Within ML-r²SCAN, the (001) facet of AsCa$_4$S$_4$Sc [I4/mmm] is found to have an ionization potential of 3.5 eV.

Within ML-r2SCAN+rVV10, the (010) facet of CsGdMg$_7$S$_8$Se$_8$Sr$_7$ [Cm] is found to have an ionization potential of 4.7 eV.

Within ML-r2SCAN+rVV10, the (170) surface of BaLa2Te4 [Cmcm] is found to have an ionization potential of 5.2 eV.

The (103) facet of Bi$_3$Mg$_4$Rb [P4/mmm] was studied in ML-r2SCAN+rVV10, where its ionization potential equals 3.8 eV.

Within ML-r²SCAN, the (001) facet of Cu$_2$F$_2$H$_3$KO$_8$Sb$_2$ [C2/m] is found to have an ionization potential of 5.9 eV.

Within ML-r2SCAN+rVV10, the (001) facet of ordered In$_{0.5}$Al$_{0.5}$PO$_3$ [C2] is found to have an ionization potential of 6.0 eV.

Within ML-r2SCAN+rVV10, the (100) surface of TaON [Pca21] is found to have an ionization potential of 7.0 eV.

The (010) facet of NaS$_5$Sb$_3$ [P2$_1$/c] was studied in ML-r2SCAN+rVV10, where its ionization potential equals 5.5 eV.